Compound  Space group  Theory  Result
B2TiO5  Cmcm  ML-r2SCAN shifted to the HSE06 gap  index of refraction at 589 nm 1.99
PtPd3Mg4  P4/mmm, No. 123  ML-DFT (r2SCAN)  elastic stiffness constant C12 84 GPa
TaAgP2Se6  P1, No. 1  ML-r2SCAN+rVV10 and HSE06  total infrared intensity 1709 km/mol
PdO5S  C2/c, No. 15  ML-r2SCAN shifted to the HSE06 gap  birefringence in the long-wavelength limit 1.17